Surrogate-model predictions for known or invented materials.

We ran ML-r2SCAN+rVV10 on CsScSnCl6 [P312] and found that its hole mass is 15.6 m_e. We ran ML-rev-vdW-DF2 on LaCl2F [R3m] and found that its estimated energy band gap is 4.16 eV. We ran ML-r2SCAN+U on LiBaMnO3 [Cmcm] and found that its bulk modulus B is 92 GPa. We ran ML-r2SCAN with HSE06's shift on amorphous Al65Ba24B11 oxide (remark: a learned potential made the glass; this method failed a lab check) and found that its estimated E_Tauc is 5.62 eV.